Estimates for ideal, clean interfaces

ML-r²SCAN+rVV10 predicts that a NiSb2 (010) [Pnnm]/MoO3 (100) [Pnma] stack (remark: this method failed a lab check: work of separation) has an ideal work of separation of 0.3 J m-2.
ML-r²SCAN+rVV10 gives a TbAs (100) [Fm-3m]/BaMg2Sb2 (0001) [P-3m1] stack (remark: this method failed a lab check: work of separation) an ideal work of separation of 0.8 J m-2.